Estimates for ideal, clean interfaces

Crystal; Theory; Remark; Result
Fm-3m Rh (111) deposited on Fm-3m Pd (100); estimated r2SCAN+rVV10; -; ideal work of separation (W_sep) 4.04 J/m2
Im-3m Fe(110) on Pm-3m BaZrO3(100); estimated r2SCAN+rVV10; this method failed a lab check: work of separation; ideal work of separation (W_sep) 1.07 J/m2
Pm-3m TmIn3 (110) deposited on Pm-3m Fe4N (110); estimated r2SCAN+rVV10; -; ideal work of separation (W_sep) 2.81 J/m2
Pm-3m NiAl (110) deposited on P-3m1 La2O3 (0001); estimated r2SCAN+rVV10; this method failed a lab check: work of separation; ideal work of separation (W_sep) 1.02 J/m2
Fm-3m ZrC (100) deposited on Fm-3m Co2MnGe (100); estimated r2SCAN+rVV10; -; ideal work of separation (W_sep) 3.47 J/m2
P6_3/mcm Zr5Al3C (10-10) deposited on Im-3m Na (100); estimated r2SCAN+rVV10; -; ideal work of separation (W_sep) 1.18 J/m2
Li(110) on HfO2(001) (tetragonal zirconia structure); estimated r2SCAN+rVV10; this method failed a lab check: a work of adhesion's change between two substrates; separation work 1.41 J/m2
Pnma PdGe (011) deposited on Cmcm InVO4 (011); estimated r2SCAN+rVV10; this method failed a lab check: work of separation; ideal work of separation (W_sep) 0.99 J/m2
P-3m1 Sc2C (0001) deposited on R-3c CaCO3 (10-11); estimated r2SCAN+rVV10; this method failed a lab check: work of separation; ideal work of separation (W_sep) 1.06 J/m2
CoAl (110)/LaAlO3 (10−10) (rhombohedral perovskite type); estimated r2SCAN+rVV10; this method failed a lab check: a work of adhesion's change between two substrates; separation work 1.11 J/m2
P4_2/mnm V8N (100) deposited on Fddd TiSi2 (010); estimated r2SCAN+rVV10; -; ideal work of separation (W_sep) 4.38 J/m2
P6/mmm ThNi2 (0001) deposited on Fd-3m SrPd2 (111); estimated r2SCAN+rVV10; -; ideal work of separation (W_sep) 2.57 J/m2
Pnma SrZrO3 (010) deposited on Immm Li2PdO2 (001); estimated r2SCAN+rVV10; -; ideal work of separation (W_sep) 1.65 J/m2
P-3m1 CaZn2P2 (0001) deposited on Pm-3m BaSnO3 (100); estimated r2SCAN+rVV10; -; ideal work of separation (W_sep) 1 J/m2
Fm-3m PrH2 (110) deposited on R-3m KNdTe2 (10-14); estimated r2SCAN+rVV10; this method failed a lab check: work of separation; ideal work of separation (W_sep) 0.73 J/m2
P-6m2 MoC (10-10) deposited on Pm-3m Ni3Ge (110); estimated r2SCAN+rVV10; -; ideal work of separation (W_sep) 4.77 J/m2